Surrogate-model predictions for known or invented materials (not calculations):

At the ML-r²SCAN+rVV10 level, CuSmLaBaO5 [R-3, no. 148] shows an atomic volume of 14.9 Å³ per atom.
At the ML-DFT-r2SCAN level, Pt14MnMo [P4/mmm, no. 123] shows an atomic volume of 15.3 Å³ per atom.
At the ML-r²SCAN+rVV10 level, C6H7Br2NO [P2_1/c, no. 14] shows an atomic volume of 11.4 Å³ per atom.
At the ML-r²SCAN+rVV10 level, NaSb4Te7 [P-3m1] shows an atomic volume of 32.1 Å³ per atom.